Surrogate-model predictions

According to ML-predicted HSE, the (Fe_{Zr}–Ga_{Zr}) defect complex in baddeleyite (zirconia) (remark: shallow levels aren't counted) has a transition level above valence band (+1/0) of 0.8 eV.
According to ML-predicted HSE, the (In_{Sn}–Li_{Sn}) defect complex in α-tin monoxide (P4/nmm, tetragonal) (remark: shallow levels aren't counted) has a transition level below conduction band (0/-1) of 0.48 eV.
At the ML-estimated r²SCAN level, diffusion of O-site Se via O vacancies in indium oxide (In₂O₃) (Ia3̄, cubic) (bixbyite, charge state +2) shows a migration barrier of 2.35 eV.
According to estimated HSE, Bi on Ge's site next to O on Ge's site in diamond-cubic Ge (Fd-3m) has a binding energy (positive if they attract) (Bi_Ge(+1) + O_Ge(-2) → Bi_Ge–O_Ge(-1)) of 1.61 eV.